Estimates from a network trained on simulations for materials that may not exist.

[ML-r2SCAN] Ta0.52Zn0.48O1.78 glass (remark: a learned potential made the glass): dielectric constant κ (static) = 17.1
[ML-r²SCAN+rVV10] ZrS2 (0001) on Ni3P (110) (remark: this method failed a lab check): W_sep = 0.96 J/m^2
[ML-r²SCAN+rVV10] PrBr3 (10-10) on hexagonal MoS2 (0001) (remark: this method failed a lab check): W_sep = 0.14 J/m^2
[ML-r²SCAN+rVV10] YCsI4 in C2/c, (100) facet: surface formation energy = 0.13 J/m^2